Values estimated by a neural network for materials that may not exist (not first-principles results)

ML-hybrid DFT (HSE06) run on AgCd2AlO4 (I-42m), interstitial H (remark: further charges may be stable) finished: transition level above valence band (+1/0) = 1.37 eV
ML-r2SCAN with HSE06 band edges run on SrGa4S7 (No. 31), Sr_i (remark: further charges may be stable) finished: transition level above valence band (+1/0) = 3.08 eV
ML-hybrid DFT (HSE06) run on ZnV2O6 (No. 12), Cl_O (remark: further charges may be stable) finished: transition level above valence band (+1/0) = 2.08 eV
ML-r2SCAN with HSE06 band edges run on ordered Mg0.75Cd0.25O (No. 8), Cd_Mg (remark: further charges may be stable) finished: transition level above valence band (+1/0) = 0.50 eV
ML-r2SCAN with HSE06 band edges run on AgNaHgSiSe4 (I-4), Hg on Ag's site (remark: further charges may be stable) finished: transition level above valence band (+1/0) = 1.44 eV
ML-hybrid DFT (HSE06) run on Cu2MgSnSe4 (No. 82), Sb_Sn (remark: further charges may be stable) finished: transition level above valence band (+1/0) = 0.62 eV
ML-DD-RSH-CAM run on ordered Mg0.75Hg0.25As0.5P0.5 (No. 73), V_As (remark: further charges may be stable) finished: transition level above valence band (+1/0) = 0.98 eV
ML-r2SCAN with HSE06 band edges run on Fr2Rb5O2Br3 (No. 7), V_O (remark: further charges may be stable) finished: transition level above valence band (+1/0) = 2.08 eV
ML-r2SCAN with HSE06 band edges run on SrMoO4 (No. 88), F_O (remark: further charges may be stable) finished: transition level above valence band (+1/0) = 3.77 eV
ML-hybrid DFT (HSE06) run on Ba2Ti4O9F2 (No. 12), H_O (remark: further charges may be stable) finished: transition level above valence band (+1/0) = 3.59 eV
ML-hybrid DFT (HSE06) run on MgS (Fm-3m), Gd on Mg's site (remark: further charges may be stable; 4f levels left out) finished: transition level above valence band (+1/0) = 3.69 eV
ML-DD-RSH-CAM run on GeO2 (No. 136), B_O (remark: further charges may be stable) finished: transition level above valence band (+1/0) = 3.08 eV
ML-DD-RSH-CAM run on Te4O9 (No. 148), F_O (remark: further charges may be stable) finished: transition level above valence band (+1/0) = 3.46 eV
ML-r2SCAN with HSE06 band edges run on xenotime ErPO4, F_O (remark: further charges may be stable; 4f levels left out) finished: transition level above valence band (+1/0) = 4.79 eV
ML-hybrid DFT (HSE06) run on SrLaMgTaO6 (No. 7), Co_Mg (remark: further charges may be stable) finished: transition level above valence band (+1/0) = 1.84 eV
ML-r2SCAN with HSE06 band edges run on HgCd2O3 (No. 166), La_Hg (remark: further charges may be stable) finished: transition level above valence band (+1/0) = 1.24 eV
ML-r2SCAN with HSE06 band edges run on Na3Sn2BrF6 (No. 167), H_i (remark: further charges may be stable) finished: transition level above valence band (+1/0) = 2.31 eV
ML-hybrid DFT (HSE06) run on Ca2TiSnGe2O10 (P-1), Sb on Sn's site (remark: further charges may be stable) finished: transition level above valence band (+1/0) = 3.90 eV
ML-hybrid DFT (HSE06) run on Bi2ZnZrO6 (No. 146), N_O (remark: further charges may be stable) finished: transition level above valence band (+1/0) = 1.03 eV
ML-hybrid DFT (HSE06) run on Mg2SbN3 (No. 36), H_i (remark: further charges may be stable) finished: transition level above valence band (+1/0) = 2.69 eV
ML-DD-RSH-CAM run on CaFeB14 (Imma), Fe on B's site (remark: further charges may be stable) finished: transition level above valence band (+1/0) = 0.36 eV
ML-hybrid DFT (HSE06) run on ordered PbZr0.5Ti0.5O3 (No. 99), H_i (remark: further charges may be stable) finished: transition level above valence band (+1/0) = 2.93 eV
ML-hybrid DFT (HSE06) run on CaH2 (Pnma), Mg on Ca's site (remark: further charges may be stable) finished: transition level above valence band (+1/0) = 0.70 eV
ML-hybrid DFT (HSE06) run on Ca2BiO2(AsO4) (No. 36), N_O (remark: further charges may be stable) finished: transition level above valence band (+1/0) = 0.43 eV
ML-r2SCAN+rVV10 with HSE06 band edges run on SiS2 (No. 14), P_Si (remark: further charges may be stable) finished: transition level above valence band (+1/0) = 2.49 eV
ML-hybrid DFT (HSE06) run on palmierite (K2Pb(SO4)2), vanadium-for-Pb substitution (remark: further charges may be stable) finished: transition level above valence band (+1/0) = 2.56 eV
ML-hybrid DFT (HSE06) run on RbYS2 (No. 166), F_S (remark: further charges may be stable) finished: transition level above valence band (+1/0) = 3.24 eV
ML-r2SCAN with HSE06 band edges run on AlSF (No. 131), F_i (remark: further charges may be stable) finished: transition level above valence band (+1/0) = 0.96 eV
ML-hybrid DFT (HSE06) run on In2MoO4(TeO3)2 (P21/c), Cl on O's site (remark: further charges may be stable) finished: transition level above valence band (+1/0) = 2.86 eV
ML-r2SCAN with HSE06 band edges run on SnO2 (Pbcn), interstitial H (remark: further charges may be stable) finished: transition level above valence band (+1/0) = 3.11 eV
ML-DD-RSH-CAM run on K5Au(CN)4 (No. 160), V_N (remark: further charges may be stable) finished: transition level above valence band (+1/0) = 3.32 eV